All results below come from a machine-learned surrogate that estimates what the named method would give; none is a calculation or measurement. Some random noise has been added.

Applied to Pd (111) in contact with ZrO2 (111) (baddeleyite structure) across an interface containing carbon at 12.1 atoms per nm² (remark: this method failed a lab check: a work of adhesion's change between two substrates), ML-estimated r²SCAN+rVV10 gives the work of separation as about 0.53 J/m2.
We consider a layer of Cr (110) on a substrate of Ta2O5 (111) (B-type pentoxide type) with boron at an areal density of 2.0 nm^-2 sandwiched between them (remark: this method failed a lab check: a work of adhesion's change between two substrates), for which the ML-estimated r²SCAN+rVV10 relaxed separation energy per unit area is 1.6 J/m2.
The work of separation after relaxation obtained with ML-estimated r²SCAN+rVV10 for the TiN (001)/Ti-terminated Ti2AlC (0001) (211 MAX type) boundary decorated with an amount of sulfur equivalent to 0.45 ML (remark: this method has passed no lab check, and failed one on pairs that react) is 1.58 J/m2.
With exchange and correlation described by ML-estimated r²SCAN+rVV10, the relaxed work of adhesion for the Fe (110)-on-Pd-terminated PdCoO2 (0001) (delafossite type) interface carrying 5.8e14 atoms/cm² of boron (remark: this method has passed no lab check, and failed one on pairs that react) is 5.6 J/m2.
Result for Pt (001) bonded to Li2O (110) (antifluorite type) with hydrogen at a dose of 7.9e14 cm^-2 in between (remark: this method failed a lab check: a work of adhesion's change between two substrates), ML-estimated r²SCAN+rVV10 level, relaxed work of adhesion: about 1.25 J/m2.
Going by ML-estimated r²SCAN+rVV10, the work of separation (relaxed separated slabs minus the joined interface, per unit area, with the impurity on its preferred side) for Nb (110) on LiYF4 (101) (scheelite type) with 6.6e14 atoms/cm² of nitrogen trapped beneath the film (remark: this method failed a lab check: a work of adhesion's change between two substrates) should be 1.0 J/m2.
Going by ML-estimated DFT-r2SCAN, the relaxed film-substrate work of separation for the Cu (111)/MgGa2O4 (001) (spinel type) interface with titanium at 0.44 monolayer coverage (remark: not checked against measurements) should be 2.1 J/m2.
Checked the ML-estimated DFT-r2SCAN relaxed work of separation (impurity left on the energetically preferred surface) for an overlayer of Au (111) on RuO2 (110) (rutile type) with oxygen impurities at 1.0e15 cm⁻² at the buried interface (remark: not checked against measurements) and got 0.25 J/m2.
In the case of the Rh (111)/TiO2 (110) (rutile structure) stack with a sheet density of 7.8e14 sulfur atoms per cm² between the layers (remark: this method failed a lab check: a work of adhesion's change between two substrates), the relaxed separation work from ML-estimated r²SCAN+rVV10 is 0.33 J/m2.
The relaxed work of adhesion for ZrO2 (210) (polar orthorhombic hafnia structure) coated with Hf (0001), with nitrogen at 12.9 atoms per nm² at the boundary (remark: this method failed a lab check: a work of adhesion's change between two substrates), according to ML-estimated r²SCAN+rVV10, is about 2.13 J/m2.
For the film-substrate work of separation (including relaxation, with the impurity remaining on the surface where it is more stable) of Sr (001) deposited over sulfur at 1.62 monolayer coverage on Ti-terminated Ti5Si3 (0001) (Mn5Si3 type) (remark: not checked against measurements), ML-estimated DFT-r2SCAN yields 0.7 J/m2.
